Output of a DFT surrogate for materials that may not exist (not simulated directly):

We ran ML-r²SCAN+rVV10 on a HfW2 (110)/copper indium diselenide (110) junction (remark: this method failed a lab check) and found that its work of separation per unit area is 3.02 J/m².
When CH5Se5O6CaMo (space group P-1, triclinic) is calculated with ML-HSE06 hybrid DFT, the estimated band gap E_g is 1.76 eV.
When FePbF4 (space group C2/c, monoclinic) is calculated with ML-r²SCAN+U, the electron band mass is 0.74 mₑ.
When MgCu2SiO5 (space group C2/m, monoclinic) is calculated with ML-r²SCAN+U, the hole effective mass m_h* is 5.8 mₑ.